Rough figures, taken from calculations and perturbed at random

Q: What does approximate HSE06 give for the Sr_Hf-Sr_Hf complex in monoclinic HfO2 in #14 (remark: the host may rearrange around Sr_Hf–Sr_Hf(0); the host may rearrange around Sr_Hf(0))?
A: The binding energy for Sr_Hf (q = 0) + Sr_Hf (q = 0) ⇌ (Sr_Hf-Sr_Hf) (q = 0) (positive means attraction) is 1.1 eV.

Q: What does approximate HSE06 give for O migration by the vacancy mechanism in C in Fd-3m (diamond-cubic, on C's site, paired with a vacancy of C, charge -1, unpaired electrons: 3) (remark: The lowest form's or the saddle's largest moves, in the smaller cell and then in HSE06, add up to over 0.8 Å, so HSE06's value is less sure; If the spin changes on the way, to 1 unpaired electrons, the barrier in r2SCAN could be as low as 4.81 eV; If the spin changes on the way, to 1 unpaired electrons, the barrier in HSE06 could be as low as 5.16 eV)?
A: The ΔE_m for 3D migration is 5.6 eV.

Task: estimate the approximate HSE06 result for the v_O-H_i complex in ZrHfO4 in #7 (ordered alloy).
Answer: binding energy for v_O (q = -2) + H_i (q = -1) ⇌ (v_O-H_i) (q = -3) (positive means attraction) 0.53 eV

Task: estimate the approximate HSE06 result for F on O's site next to a vacancy of Al in alpha-Al2O3 in R-3c.
Answer: trap level E_t − E_v (−/2−) 1.67 eV

Task: estimate the approximate HSE06 result for B on Al's site next to B on Al's site in wurtzite AlN in P63mc.
Answer: donor ionization energy (+/0) 4.48 eV

Task: estimate the approximate HSE06 result for a vacancy of Ga next to interstitial H in β-Ga2O3 in C2/m (remark: v_Ga–H_i(+2) can rearrange into a lower defect; the host may rearrange around v_Ga–H_i(+2); the host may rearrange around v_Ga–H_i(+1); v_Ga–H_i can rearrange into a lower defect).
Answer: trap level E_t − E_v (2+/+) 1.23 eV

Q: What does approximate HSE06 give for interstitial Al (Al_i) diffusion in bixbyite Sc2O3 (3+ charge state)?
A: The ΔE_m for 3D migration is 2 eV.

Q: What does approximate HSE06 give for the As_Si-Sn_Si complex in low quartz (SiO2)?
A: The binding energy for As_Si (q = +1) + Sn_Si (q = 0) ⇌ (As_Si-Sn_Si) (q = +1) (positive means attraction) is 0.32 eV.

Q: What does approximate HSE06 give for the Ca_La-v_La complex in rhombohedral perovskite AlLaO3 (remark: the host may rearrange around Ca_La–v_La(+1); a lower state of Ca_La–v_La(+1) may be missing)?
A: The binding energy for Ca_La (q = 0) + v_La (q = +1) ⇌ (Ca_La-v_La) (q = +1) (positive means attraction) is 1.68 eV.

Q: What does approximate HSE06 give for the Cl_O-N_O complex in baddeleyite (ZrO2)?
A: The binding energy for Cl_O (q = 0) + N_O (q = -1) ⇌ (Cl_O-N_O) (q = -1) (positive means attraction) is 0.53 eV.

Q: What does approximate r²SCAN give for interstitial Ru (Ru_i) diffusion in diamond-cubic Si (neutral charge state, unpaired electrons: 2) (remark: By the program's test, r2SCAN's top is a crossing of two electronic states, and not a smooth saddle)?
A: The ΔE_m for 3D migration is 1.41 eV.

Q: What does approximate HSE06 give for the Al_Y-Hf_Y complex in bixbyite Y2O3?
A: The binding energy for Fermi energy at the conduction band edge (positive means attraction) is 0.2 eV.

Q: What does approximate HSE06 give for Na migration by the vacancy mechanism in ZnSe in F-43m (zinc-blende, on Zn's site, paired with a vacancy of Zn, charge -3) (remark: The guest and the vacancy have formal charges of one sign, so they may repel, and be kept together only by the definition; In r2SCAN a form with the empty site further from the guest, or the host further rearranged, lies up to 0.2 eV below the lowest compact form; The r2SCAN search in 128 sites also met a path whose top is at only about 1.0 eV)?
A: The ΔE_m for 3D migration is 1.05 eV.

Task: estimate the approximate r²SCAN result for diffusion of Ti-site Ge via Ti vacancies in anatase TiO2 (4- charge state) (remark: The r2SCAN search in 96 sites also met a path whose top is at only about 2.0 eV).
Answer: ΔE_m for migration in the (1 0 -1) plane 1.98 eV

Q: What does approximate HSE06 give for the C_P-P_In complex in zinc-blende InP in #216?
A: The trap level E_t − E_v (+/0) is 1.3 eV.

Task: estimate the approximate HSE06 result for the Mg_Ga-v_Ga complex in zinc-blende GaP in #216 (remark: Mg_Ga–v_Ga can rearrange into a lower defect).
Answer: trap level E_t − E_v (3−/4−) 2.14 eV

Q: What does approximate HSE06 give for the P_Ge-Sb_Si complex in zinc-blende SiGe (ordered alloy)?
A: The trap level E_t − E_v (+/0) is 0.48 eV.

Task: estimate the approximate r²SCAN result for interstitial In (In_i) diffusion in zircon-type HfSiO4 (1+ charge state).
Answer: migration barrier along [0 0 1] 0.1 eV

Q: What does approximate HSE06 give for the Mo_In-F_i complex in c-In2O3 (remark: F_i can rearrange into a lower defect)?
A: The binding energy for Mo_In (q = +2) + F_i (q = -1) ⇌ (Mo_In-F_i) (q = +1) (positive means attraction) is 0.74 eV.

Task: estimate the approximate r²SCAN result for diffusion of Ta-site vanadium via Ta vacancies in bcc Ta.
Answer: ΔE_m for 3D migration 1.03 eV

Task: estimate the approximate HSE06 result for the P_Si-N_i complex in 4H-SiC (remark: N_i can rearrange into a lower defect).
Answer: binding energy for P_Si (q = +1) + N_i (q = -1) ⇌ (P_Si-N_i) (q = 0) (positive means attraction) 0.9 eV

Q: What does approximate HSE06 give for Ga on Mg's site next to a vacancy of O in MgO in Fm-3m?
A: The acceptor ionization energy (0/−) is 6.07 eV.

Q: What does approximate r²SCAN give for O migration by the vacancy mechanism in BN in F-43m (zinc-blende, on N's site, paired with a vacancy of N, charge +2) (remark: The guest and the vacancy have formal charges of one sign, so they may repel, and be kept together only by the definition)?
A: The ΔE_m for 3D migration is 6.86 eV.

Task: estimate the approximate HSE06 result for the B_Ga-Ge_Ga complex in α-GaN.
Answer: binding energy for B_Ga (q = 0) + Ge_Ga (q = +1) ⇌ (B_Ga-Ge_Ga) (q = +1) (positive means attraction) -0.23 eV